Values estimated by a neural network for known or invented materials (not first-principles results)

With ML-r²SCAN+rVV10, we obtain for GaTeI (011) in #14 an ionization potential of 5.97 eV.
With ML-r2SCAN, we obtain for KFeO3 (0001) in #148 an ionization potential of 3.16 eV.
With ML-r²SCAN+rVV10, we obtain for Mg2HgTeSe2 (0001) in #186 an ionization potential of 5.85 eV.
Calculations on LiMgAgGeS4 (011) in #2 with ML-r2SCAN yield an ionization potential of 5.81 eV.
With ML-r2SCAN, we obtain for AgFeSe2 (100) in #122 an ionization potential of 5.86 eV.
With ML-r2SCAN, we obtain for Ra2YH3O7 (10-10) in #176 an ionization potential of 4.39 eV.
With ML-r2SCAN, we obtain for BaCeAs2O8 (100) in #119 an ionization potential of 7.25 eV.
With ML-r²SCAN+rVV10, we obtain for BSbH6 (110) in #31 an ionization potential of 7.11 eV.
With ML-r2SCAN, we obtain for KBaGaWO6 (001) in #129 an ionization potential of 4.15 eV.
Calculations on AuAsO4 (001) in #129 with ML-r²SCAN+rVV10 yield an ionization potential of 7.59 eV.
With ML-r2SCAN, we obtain for Cu5Be4Te3O18 (001) in #15 an ionization potential of 6.40 eV.
Calculations on hafnium oxide (111) in #225 with ML-r²SCAN+rVV10 yield an ionization potential of 7.15 eV.